ML-r2SCAN+rVV10 predicts that TlErP2Se6 (space group P2_1) has a bulk elastic modulus of 29 GPa.